Output of a DFT surrogate for possibly hypothetical materials.

[ML-r²SCAN] a-Al2O3/TiSn interface (remark: a learned potential made the glass): work of adhesion W_ad for rigid separation = 0.88 J m⁻²
[ML-r2SCAN+rVV10] LaGaO3(110)/SrMg2N2(10-11) interface (remark: this method failed a lab check): separation work = 1.20 J m⁻²